Approximate values from a learned model for materials that may not exist (not simulated directly)

Fd-3m MgAl2O4(100) on P42/mnm GeO2(110) by ML-r2SCAN+rVV10 with HSE06 band edges => valence offset (film less substrate) -0.66 eV